compound & symmetry & case & functional & remark & result \\
\hline
Ba₃Sn₂P₄ & P2₁/c & Se on the P site, in the growth that favours it most & ML-r2SCAN+rVV10 with HSE06 band edges & further charges may be stable & E_form (EF at midgap) 0.49 eV \\
ScAlCO & P6₃mc & Mg on the Sc site, in the growth that favours it most & ML-r2SCAN with HSE06 band edges & further charges may be stable & E_form (EF at midgap) 0.81 eV \\
BeIn₁₆Ge₇Te₃₂ & I-4 & vacancy on the Ge sublattice, in the growth that favours it most & ML-r2SCAN with HSE06 band edges & further charges may be stable & E_form (EF at midgap) 0.23 eV \\
Cs₂Mg₃SnP₄ & Ibam & vacancy on the Sn sublattice, in the growth that favours it most & ML-r2SCAN+rVV10 with HSE06 band edges & further charges may be stable & E_form (EF at midgap) 2.08 eV \\
Mg₂Cu₃Sn₂Sb₂P₁₃ & C2/c & vacancy on the Mg sublattice, in the growth that favours it most & ML-r2SCAN+rVV10 with HSE06 band edges & further charges may be stable & E_form (EF at midgap) 1.60 eV \\
Mg5CaO6 & C2/m & Ca vacancy & an ML model of the study of a defect (r2SCAN, against HSE06's band edges) & further charges may be stable & formation energy of the defect with the Fermi level at mid-gap, under growth conditions that favour it -0.34 eV \\
Mg2GeO4 & Imma & Ni on Ge's site, in the growth that favours it most & ML-r2SCAN with HSE06 band edges & further charges may be stable & E_form (EF at midgap) 1.49 eV \\
AgCuAl₂S₄ & I-42m & F on the S site, in the growth that favours it most & ML-r2SCAN with HSE06 band edges & further charges may be stable & E_form (EF at midgap) 1.98 eV \\
Be10GeSb2P6 & I-42d & Ge on Sb's site, in the growth that favours it most & ML-r2SCAN+rVV10 with HSE06 band edges & further charges may be stable & E_form (EF at midgap) 0.07 eV \\
La₂Zr₂O₇ & C2/m & As on the Zr site, in the growth that favours it most & ML-r2SCAN with HSE06 band edges & further charges may be stable & E_form (EF at midgap) 0.73 eV \\
Cu₂CdSnSe₂Te₂ & C2 & interstitial Ag atom & an ML model of the study of a defect (r2SCAN, against HSE06's band edges) & further charges may be stable & formation energy of the defect with the Fermi level at mid-gap, under growth conditions that favour it 0.93 eV \\
Ca₄GeN₄ & P2₁/c & interstitial H atom & an ML model of the study of a defect (r2SCAN, against HSE06's band edges) & further charges may be stable & formation energy of the defect with the Fermi level at mid-gap, under growth conditions that favour it 0.18 eV \\
CaAlSiO4F & C2/c & P on Si's site, in the growth that favours it most & ML-r2SCAN with HSE06 band edges & further charges may be stable & E_form (EF at midgap) 0.40 eV \\
Ca₇NbSi₄O₁₇F & Pc & interstitial Zn atom, in the growth that favours it most & ML-r2SCAN with HSE06 band edges & further charges may be stable & E_form (EF at midgap) 1.16 eV \\
RhSb2 & P21/c & Sn on Sb's site, in the growth that favours it most & ML-r2SCAN with HSE06 band edges & further charges may be stable & E_form (EF at midgap) 0.21 eV \\
ordered AgInSe₀.₅S₁.₅ & C2 & Sn on the In site, in the growth that favours it most & ML-r2SCAN+rVV10 with HSE06 band edges & further charges may be stable & E_form (EF at midgap) 0.24 eV \\
LaMgGa3S9 & P21 & S vacancy, in the growth that favours it most & ML-r2SCAN with HSE06 band edges & further charges may be stable & E_form (EF at midgap) 0.47 eV \\
PbZrO3 & Pbam & Nb on Zr's site, in the growth that favours it most & ML-r2SCAN with HSE06 band edges & further charges may be stable & E_form (EF at midgap) 0.32 eV \\
LiSc₁₂Te₄H₃O₁₂ & P3m1 & I on the Te site, in the growth that favours it most & ML-r2SCAN+rVV10 with HSE06 band edges & further charges may be stable & E_form (EF at midgap) 0.76 eV \\
Nb₂Ir₂GaSb & I-42d & C on the Sb site, in the growth that favours it most & ML-r2SCAN with HSE06 band edges & further charges may be stable & E_form (EF at midgap) 5.70 eV \\
ScVO4 & I41/amd & Ge on V's site, in the growth that favours it most & ML-r2SCAN with HSE06 band edges & further charges may be stable & E_form (EF at midgap) 1.00 eV \\
NaLaY₂GeS₃ & C2/c & La on the Na site & an ML model of the study of a defect (r2SCAN, against HSE06's band edges, with one trapped carrier's self-interaction removed) & further charges may be stable & formation energy of the defect with the Fermi level at mid-gap, under growth conditions that favour it -0.49 eV \\
Ba₃W₂O₉ & R-3c & K on the Ba site, in the growth that favours it most & ML-r2SCAN with HSE06 band edges & further charges may be stable & E_form (EF at midgap) 0.14 eV \\
Ga₇S₁₀ & R32 & Ge on the S site & an ML model of the study of a defect (r2SCAN+rVV10, against HSE06's band edges) & further charges may be stable & formation energy of the defect with the Fermi level at mid-gap, under growth conditions that favour it 1.56 eV \\
ordered In₀.₅Ga₀.₅Se₀.₅S₀.₅ & P-3m1 & In on the Ga site, in the growth that favours it most & ML-r2SCAN with HSE06 band edges & further charges may be stable & E_form (EF at midgap) 0.07 eV \\
Sm₂PdO₄ & P2₁/c & Tb on the Sm site & an ML model of the study of a defect (r2SCAN, against HSE06's band edges) & further charges may be stable & formation energy of the defect with the Fermi level at mid-gap, under growth conditions that favour it 0.10 eV \\
BaMg₅Bi₄ & P-3m1 & Sc on the Ba site, in the growth that favours it most & ML-r2SCAN+rVV10 with HSE06 band edges & further charges may be stable & E_form (EF at midgap) 0.60 eV \\
GeTa₂O₇ & C2/c & Cr on the Ge site, in the growth that favours it most & ML-r2SCAN with HSE06 band edges & further charges may be stable & E_form (EF at midgap) 0.31 eV \\
Ta2Pt3Se8 & Pbam & interstitial Na, in the growth that favours it most & ML-r2SCAN with HSE06 band edges & further charges may be stable & E_form (EF at midgap) 0.73 eV \\
RbLiPbO3 & Cmcm & interstitial P & an ML model of the study of a defect (r2SCAN, against HSE06's band edges, with one trapped carrier's self-interaction removed) & further charges may be stable & formation energy of the defect with the Fermi level at mid-gap, under growth conditions that favour it 3.92 eV \\
Bi2O2(SO4) & C2/c & F on O's site, in the growth that favours it most & ML-r2SCAN with HSE06 band edges & further charges may be stable & E_form (EF at midgap) 0.05 eV \\
Cu₃SbS₃ & P2₁3 & Sn on the Sb site, in the growth that favours it most & ML-r2SCAN+rVV10 with HSE06 band edges & further charges may be stable & E_form (EF at midgap) 0.40 eV \\